Learned estimates of DFT results for real and hypothetical materials (not simulated directly)

I4/mmm Gd₂BiO₂(001)/Ia3̄ La₂O₃(110) / ML-r2SCAN+rVV10 with HSE06 band edges (remark: this method failed a lab check; 4f levels left out) / Φ_Bn: 0.93 eV
P4/mbm Nb₃Si₂(111)/Fm3̄m LaN(100) / ML-r2SCAN+rVV10 with HSE06 band edges (remark: this method failed a lab check) / Φ_Bn: -0.51 eV
C2/m CuAl(112̄)/Ia3̄ Lu₂O₃(110) / ML-r2SCAN+rVV10 with HSE06 band edges (remark: this method failed a lab check) / Φ_Bn: 1.52 eV
R3̄m PdCoO₂(0001)/P3₁21 GaAsO₄(0001), coincidence cell 2 / ML-r2SCAN+rVV10 with HSE06 band edges (remark: this method failed a lab check) / Φ_Bn: 0.94 eV